# Estimates from a network trained on simulations for known or invented materials (not simulated directly)

When silicon covered by a-Ca₀.₇Si₀.₃O₁.₃ is calculated with ML-r2SCAN with hybrid band edges (remark: a learned potential made the glass; this method failed a lab check), the electron barrier height is 1.77 eV.